Neural-network predictions (not simulated directly):

[ML-r2SCAN] Hf₃CrN (space group Cmcm): shear modulus = 91 GPa
[ML-r2SCAN] BaAu₂Cu (space group Cmcm): shear modulus = 19.4 GPa
[ML-r2SCAN] Nd₈InGa₇S₄ (space group P-42m): shear modulus = 45.2 GPa
[ML-r²SCAN+U] SrMnPO₆ (space group P312): shear modulus = 45.1 GPa
[ML-r2SCAN] Rb₂RhOF₄ (space group P4/mmm): shear modulus = 18.5 GPa
[ML-r2SCAN] YRuZn (space group Pnma): shear modulus = 33.3 GPa
[ML-r2SCAN] Ca₅Y₆Nb₂V₂Ge₅ (space group Cc): shear modulus = 33.3 GPa
[ML-r2SCAN] K₂La₂Se₃ (space group R-3m): shear modulus = 9.8 GPa
[ML-r2SCAN] CaRuWO₆ (space group P312): shear modulus = 46.3 GPa
[ML-r²SCAN+rVV10] Al₃₁HfZn₁₆S₃₂ (space group P1): shear modulus = 32.2 GPa
[ML-r²SCAN+rVV10] Na3LiDy2H4C6 (space group Pmmn): shear modulus = 35.4 GPa
[ML-r2SCAN] Gd2SnN3 (space group Immm): shear modulus = 89 GPa
[ML-PBEsol] Ti6Mn17Ge4Si3 (space group I4mm): shear modulus = 108 GPa
[ML-r²SCAN+rVV10] YInTe3 (space group C2/m): shear modulus = 14.5 GPa
[ML-r²SCAN+rVV10] YAcN2 (space group C222): shear modulus = 54 GPa
[ML-r2SCAN] NaSrGaTeO₆ (space group I-4): shear modulus = 80 GPa
[ML-r²SCAN+rVV10] Ca₅Nb₆Cd₅O₂₆ (space group Cmc2₁): shear modulus = 58 GPa
[ML-r2SCAN] Ru5GaAl6 (space group Immm): shear modulus = 118 GPa
[ML-r2SCAN] LiY₄Mg₃ (space group Pna2₁): shear modulus = 20.6 GPa
[ML-r2SCAN] ScHfW3C5 (space group Pmm2): shear modulus = 213 GPa
[ML-r2SCAN] RbZn₆ (space group Pm-3m): shear modulus = 31.3 GPa
[ML-r2SCAN] Ni6RbSn (space group C2/m): shear modulus = 30.2 GPa
[ML-r2SCAN] NbW₃C₃N (space group Pmm2): shear modulus = 249 GPa
[ML-r2SCAN] La₂Ir₃Ga₉ (space group C2/c): shear modulus = 72 GPa
[ML-r2SCAN] potassium gallium hydride (KGaH₄) (space group Pnma): shear modulus = 6.8 GPa
[ML-r2SCAN] La₂PdSi₂ (space group Cmcm): shear modulus = 35.0 GPa
[ML-r2SCAN] Y₅Be₈Si₄C₁₁ (space group P-3m1): shear modulus = 160 GPa
[ML-r²SCAN+rVV10] ordered GeTe₀.₈Se₀.₂ (space group I4/m): shear modulus = 39.4 GPa
[ML-r²SCAN+rVV10] Sr₄Po₃Te (space group I222): shear modulus = 19.6 GPa
[ML-r²SCAN+U] LiNiMnRuO6 (space group R3): shear modulus = 83 GPa
[ML-r2SCAN] Zr₄CAs₂N (space group P-3m1): shear modulus = 105 GPa
[ML-r2SCAN] ScBeGe₂Pt₈ (space group P-62m): shear modulus = 63 GPa